Estimated by a model fitted to DFT

Calculations on Ibam SiSe2(110) on I-42d ZnGeAs2(100) with ML-predicted r²SCAN+rVV10 yield a work of separation W_sep of 0.24 J/m². Calculations on P63/mmc WB2(0001) on R-3c Ni3C(01-12) with ML-predicted r²SCAN+rVV10 yield a work of separation W_sep of 5.23 J/m².